Machine-learning estimates, not calculations

surrogate HSE06 gives a complex of a La_Zr substitution and Te replacing an O atom in monoclinic ZrO2 a binding energy for E_F pinned at the conduction band's bottom of 0.48 eV. ML-estimated HSE06 gives Bi on Si's site next to Fe on Si's site in diamond cubic Si (Fd-3m) a binding energy (Fermi level at the valence band's top) of -0.02 eV. ML-estimated HSE06 gives the nearest-neighbour pair of an interstitial Na atom and Ni on the Al sublattice in α-Al2O3 a fixed-charge binding energy (q = -1) of 1.54 eV. ML-predicted HSE06 gives the Bi_C substitutional defect in the first coordination shell of P occupying one C site in diamond (C) a binding energy of the neutral pair of 1.44 eV. surrogate HSE06 gives a Ga atom occupying a Ti site paired with Ni replacing a Ti atom in rutile (TiO2) a binding energy, neutral complex from neutral partners of 0.35 eV. ML-estimated HSE06 gives Na in place of one Ga atom next to Zr at a Ga site in beta-Ga2O3 (C2/m) a binding energy (Fermi level at the host's own trapped hole's level) of -0.05 eV. estimated HSE06 gives Re on Si's site next to interstitial Li in β-Si3N4 an energy lowering upon pairing, Re_Si(+2) + Li_i(+1) → Re_Si–Li_i(+3) of -1.11 eV. surrogate HSE06 predicts that the O monovacancy and one Si atom in place of a host Ga atom on neighbouring sites in InGaZnO4 (P2/m) (an ordered alloy) has a binding energy (positive if they attract) (Fermi level at mid-gap) of -0.58 eV. ML-estimated HSE06 predicts that S occupying one P site immediately neighbouring an interstitial Ni atom in zinc-blende GaP has a charge-conserving binding energy for S_P(+1) + Ni_i(+1) → S_P–Ni_i(+2) of -0.48 eV. ML-predicted HSE06 gives F at an O site beside Cu replacing a Si atom in hafnon, HfSiO4 a fixed-charge binding energy (q = 0) of 1.57 eV. surrogate HSE06 predicts that the N_O-K_i complex in monoclinic HfO2 has a binding energy for E_F pinned at mid-gap of 0.37 eV. ML-hybrid DFT (HSE06) predicts that a F-on-O substitution neighboring the vanadium interstitial in cubic Sc2O3 (Ia-3) has a binding energy (positive if they attract) (F_O(+1) + vanadium_i(+1) → F_O–vanadium_i(+2)) of -0.15 eV. ML-HSE06 predicts that a nearest-neighbor pair of a H_i interstitial and magnesium on the silicon site in ZrSiO4 (I41/amd) has a binding energy (positive if they attract) (between neutral defects) of 5.52 eV. surrogate HSE06 gives one Fe atom in place of a host Ga atom next to the Se_As substitutional defect in zinc-blende GaAs (F-43m) a reaction energy gain for Fe_Ga(0) + Se_As(+1) → Fe_Ga–Se_As(+1) of 0.19 eV. ML-HSE06 gives Ge on In's site next to I on As's site in In0.5Ga0.5As, with In and Ga in alternate (001) planes (the real alloy is mostly random) a binding energy (positive if they attract) (between neutral defects) of -0.34 eV. ML-HSE06 gives a nearest-neighbor pair of interstitial F and Ti at a La site in hexagonal La2O3 an energy gain upon Ti_La(-1) + F_i(-1) → Ti_La–F_i(-2) of 0.28 eV. surrogate HSE06 gives a nearest-neighbor pair of a Ni atom at an interstitial site and substitutional K on the In sublattice in zinc-blende InP a fixed-charge binding energy (q = -2) of 0.4 eV. surrogate HSE06 gives the Al_Sn-S_O complex in rutile SnO2 a binding energy when E_F lies at mid-gap of 1.34 eV. estimated HSE06 predicts that a complex of the C-on-B substitution and interstitial Na at nearest-neighbour separation in h-BN (P63/mmc) has a reaction energy gain for C_B(0) + Na_i(+1) → C_B–Na_i(+1) of 0.27 eV. surrogate HSE06 predicts that substitutional Li on the B sublattice next to interstitial Be in zinc-blende BAs has a binding energy of the neutral pair of 0.69 eV. ML-predicted HSE06 gives a W_Ge substitution paired with an extra, interstitial chromium atom in rutile GeO2 (P42/mnm) an association energy for W_Ge(+2) + Cr_i(+1) → W_Ge–Cr_i(+3) of -0.4 eV. surrogate HSE06 gives the Fe_Al-In_La complex in rhombohedral LaAlO3 a neutral binding energy of 0.12 eV. ML-estimated HSE06 gives Al on the Zr site next to W at a Hf site in HfZrO4 (Pc) (an ordered alloy) an energy lowering upon pairing, Al_Zr(-1) + W_Hf(0) → Al_Zr–W_Hf(-1) of 0.09 eV. ML-estimated HSE06 gives Sr on Ca's site next to a vacancy of F in CaF2 (Fm-3m) a binding energy (positive if they attract) (Sr_Ca(+1) + v_F(+1) → Sr_Ca–v_F(+2)) of -0.26 eV. estimated HSE06 gives the 1NN complex of one La atom in place of a host Si atom with C occupying one Si site in orthorhombic Si2N2O a defect-pair binding energy for C_Si(0) + La_Si(0) → C_Si–La_Si(0) of 1.38 eV. surrogate HSE06 predicts that molybdenum in place of one tin atom beside a fluorine atom occupying an oxygen site in litharge-type SnO has a binding energy (positive if they attract) (F_O(+1) + Mo_Sn(+1) → F_O–Mo_Sn(+2)) of -0.28 eV. ML-HSE06 gives Nb at a site normally held by Cd paired with the Ti-on-Cd substitution at nearest-neighbour distance in zinc-blende CdTe a binding energy associated with Nb_Cd(+1) + Ti_Cd(+2) → Nb_Cd–Ti_Cd(+3) of -0.44 eV. surrogate HSE06 predicts that interstitial Mn beside an Ag atom occupying an Al site in zinc-blende AlAs has a pair binding energy (Ag_Al(0) + Mn_i(+1) → Ag_Al–Mn_i(+1)) of 1.17 eV. ML-HSE06 predicts that substitutional Cl on the C sublattice beside substitutional C on the Si sublattice in 3C-SiC has a binding energy with the Fermi level at mid-gap of 1.85 eV. ML-predicted HSE06 predicts that Ga on O's site next to interstitial K in wurtzite ZnO (P63mc) has a pair binding energy (Ga_O(+1) + K_i(+1) → Ga_O–K_i(+2)) of -0.13 eV. ML-HSE06 predicts that the Al_Si-Ca_Si complex in α-quartz SiO2 has an association energy for Al_Si(0) + Ca_Si(0) → Al_Si–Ca_Si(0) of 1.92 eV. ML-HSE06 gives Mn replacing a Ga atom beside As substituting for Ga in alpha-GaN a fixed-charge binding energy for As_Ga(+2) + Mn_Ga(0) → As_Ga–Mn_Ga(+2) of 0.27 eV.